These calculated values have been blurred a little, so none is exact

crystal & symmetry & case & functional & transition level above valence band (+3/+2) [eV] \\
\hline
HfO2 & Pca21 & substitutional N on the O site directly beside Sc occupying one Hf site & approximate HSE06 & 1.57 \\